Approximate values from a learned model for real and hypothetical materials (not first-principles results).

According to ML-DFT-HSE06, Na3In2AlTe6 in I-42d, No. 122 has an estimated band gap with SOC of 1.97 eV. According to ML-DFT-r2SCAN, Zr4CrMg2 in I4/mcm has a μ_0M_s of 0.007 T.